Estimates, from a fitted model

Columns: ML-estimated coefficient of thermal conductivity [W/(m K)]; ML-estimated melting point [kelvins]; ML-estimated Debye temperature [kelvin]; ML-estimated formation energy [eV atom⁻¹]
As0.17P0.83 [Cmce, no. 64]: 16.2, 922, 280, -0.03
Si0.33Ge0.67: 48.8, 1232, 430, -0.04
Mg0.984Ca0.252Fe0.005Mn0.003C2Ni0.756O6 [R-3, no. 148]: 5.6, 1346, 620, -2.03
Cl2H2O7Sr: 1.18, 575, 300, -0.87
LiO5ScTm2: 2.29, 2154, 450, -3.61
Ca3Ga2P4: 3.05, 1555, 370, -1.01
I3NaTl2: 0.283, 636, 110, -0.87
Y2O2.88S0.12: 7.4, 2495, 490, -3.94
BaOs4P12: 7.7, 1875, 480, -0.63
Ba4Bi3GdO10: 0.93, 1560, 250, -2.42
Ag3Si7Sn: 4.36, 1012, 340, 0.04
Br22Cs6K2Tb4Zn: 0.396, 977, 130, -2.11
Ce2Cl3F6K3: 1.42, 1148, 280, -3.46
AsSbSe3 [C2/m, no. 12]: 0.84, 779, 190, -0.19
CuErRbS3: 1.26, 1343, 240, -1.57
KSbH3Si2N3S4: 1.37, 748, 260, -0.63
InP0.78Sb0.22: 9.2, 1116, 270, -0.28
AlF2.62O0.4802S0.0098H0.49: 5.7, 1006, 610, -3.40
AsCl7OSn: 0.89, 360, 150, -0.95
Cs2SiTe3: 0.65, 894, 110, -0.86
KDy(WO4)2: 2.89, 1584, 320, -2.71
TaI5: 0.69, 659, 99, -0.47
Nb0.8181Zr0.0909B2: 77, 3269, 860, -0.76
BiPdZr: 5.00, 1500, 190, -0.61
Al0.64Ga0.36As: 18.2, 1590, 370, -0.53
Zr0.336W0.784Ir0.98Sb0.9: 3.93, 1842, 260, -0.35
F4K2O2W: 1.13, 800, 240, -2.77
Gd2Hf2S7: 1.01, 1807, 290, -2.05
Ca3H4S6Sr: 1.96, 996, 290, -1.42
LuO8RbW2: 2.71, 1543, 290, -2.68
Ti0.77Nb0.23Se2: 2.66, 1447, 230, -1.14
Cs2N1.2P0.8O4 [P2_1/c, no. 14]: 0.91, 778, 180, -1.66